Surrogate-model predictions

cubic NaBr(110)/cubic CuI(110); estimated r2SCAN+rVV10; work of interfacial separation: 0.5 J m-2
P4/mmm MnIr(101) on Pm-3m TaIr3(100); estimated r2SCAN+rVV10; work of interfacial separation: 5.3 J m-2